Estimates, from a fitted model

For each compound: ML-estimated C12 [GPa]; ML-estimated total thermal conductivity [W/m·K]; ML-estimated Young's modulus [GPa]; ML-estimated formation enthalpy [eV/atom]
Cd₀.₂Hg₀.₈Se₀.₉₆₃: 43.6 0.87 40.3 -0.31
V0.68Al0.32: 113 19.7 207 -0.19
NbC₀.₄₈₄₅B₀.₄₈₄₅: 151 48.9 472 -0.76
Li₃₆Ge₅Ni₈ [P4̄3m, no. 215]: 22.7 27.8 38.7 -0.15
Ge₅Te₄S: 21.0 1.03 49.6 -0.23
Ni₂₃C₆ [Fm3̄m, no. 225]: 177 23.6 198 0.02
K0.2Na0.8F: 21.0 6.6 64 -3.0
Ti₀.₇V₀.₃ [Im3̄m, no. 229]: 99 14.0 77 0.00